Estimates from a network trained on simulations for real and hypothetical materials (not simulated directly)

Calculations on vacancy-mediated Rh self-diffusion in tetragonal Er₂Rh₆C (#123) (path: the easiest) with ML-r2SCAN on a learned potential's paths yield a migration barrier of 1.76 eV.
Calculations on BaPdS₂(010) on top of Rb₂S₅(001) with ML-r2SCAN+rVV10 (remark: this method failed a lab check) yield a work of separation of 0.42 J/m².
With ML-hybrid DFT (HSE06), we obtain for the (110) surface plane of cubic LiAl₅O₈ (#212) (from the bulk band edges) an ionization energy of 8.15 eV.
With ML-r2SCAN+rVV10, we obtain for MoS₂ monolayer/Pt(110) a unrelaxed work of separation of 1.75 J/m².
With ML-DFT (r2SCAN), we obtain for Y5Ni2V (I4/mcm) a plasma frequency of 1.80 eV.
Calculations on Pd3W on amorphous ZrO2 with ML-DFT (r2SCAN) (remark: a learned potential made the glass) yield a unrelaxed work of separation of 1.25 J/m².
Calculations on the point defect Cr_{Ga} in monoclinic La₂GaN₃ (#15) with ML-hybrid DFT (HSE06) (remark: further charges may be stable) yield a transition level above valence band (+1/0) of 2.05 eV.
Calculations on the point defect V_{O} (q = 0) in tetragonal NbO(AsO₄) (#85) (μ_O at the O-rich limit) with ML-DFT (r2SCAN) yield a formation energy of 2.32 eV.